Properties predicted by machine learning for materials that may not exist (not calculations):

ML-r2SCAN run on Cs2Sr4Ca3UO11 (Immm) finished: hole mass = 4 m_e
ML-r²SCAN+U run on K6HfSi2NiO10 (P-1) finished: hole mass = 20 m_e